Properties predicted by machine learning (not simulated directly)

When the hexagonal Zr(10-10)/hexagonal BaNiO3(10-10) interface is calculated with ML-r²SCAN+rVV10 (remark: this method failed a lab check), the work of separation W_sep is 5.39 J/m².
We ran ML-r²SCAN+rVV10 on P-4m2 CdZnTe2(112) [zincblende (110)] on Pm-3m RbMnF3(100) (remark: this method failed a lab check) and found that its work of separation W_sep is 0.39 J/m².
When the tetragonal NbPd3(001)/trigonal SrZn2P2(10-11) interface is calculated with ML-r²SCAN+rVV10 (remark: this method failed a lab check), the work of separation W_sep is 2.04 J/m².
We ran ML-r²SCAN+rVV10 on Pm-3m Ba3SnO(100) on P-62m CaAgAs(10-10) (remark: this method failed a lab check) and found that its work of separation W_sep is 1.57 J/m².
When Fd-3m Ge(110) on Pm-3m HoTl(111) is calculated with ML-r²SCAN+rVV10 (remark: this method failed a lab check), the work of separation W_sep is 2.27 J/m².
When the rhombohedral B6O(01-12)/orthorhombic Rb2PtS2(013) interface is calculated with ML-r²SCAN+rVV10 (remark: this method failed a lab check), the work of separation W_sep is 1.37 J/m².
We ran ML-r²SCAN+rVV10 on Cmcm Hf3AlN(001) on Fm-3m TiC(100), fit 2 (remark: this method failed a lab check) and found that its work of separation W_sep is 3.06 J/m².
We ran ML-r²SCAN+rVV10 on the orthorhombic Al4CO4(110)/tetragonal MnO2(101) interface (remark: this method failed a lab check) and found that its work of separation W_sep is 1.82 J/m².
When the cubic AlP(110)/cubic LaMg2(100) interface is calculated with ML-r²SCAN+rVV10 (remark: this method failed a lab check), the work of separation W_sep is 1.75 J/m².
When Fm-3m Au(100) on Pnma LaFeO3(110) is calculated with ML-r²SCAN+rVV10 (remark: this method failed a lab check), the work of separation W_sep is 0.86 J/m².
When the tetragonal TaMoN(001)/orthorhombic P2O5(100) interface is calculated with ML-r²SCAN+rVV10 (remark: this method failed a lab check), the work of separation W_sep is 0.51 J/m².
We ran ML-r²SCAN+rVV10 on I41/amd HfSiO4(110) on F-43m GaSb(111)A (remark: this method failed a lab check) and found that its work of separation W_sep is 0.52 J/m².
When the hexagonal MoSe2(0001)/tetragonal K2HgO2(001) interface, fit 2 is calculated with ML-r²SCAN+rVV10 (remark: this method failed a lab check), the work of separation W_sep is 0.26 J/m².
We ran ML-r²SCAN+rVV10 on the monoclinic NbTe2(20-1)/rhombohedral Al2O3(0001) interface (remark: this method failed a lab check) and found that its work of separation W_sep is 0.47 J/m².
When Fm-3m LiH(100) on Cmcm TaB(010) is calculated with ML-r²SCAN+rVV10 (remark: this method failed a lab check), the work of separation W_sep is 2.36 J/m².
We ran ML-r²SCAN+rVV10 on the hexagonal Ti2AlC(0001)/hexagonal La(0001) interface, fit 2 (remark: this method failed a lab check) and found that its work of separation W_sep is 2.74 J/m².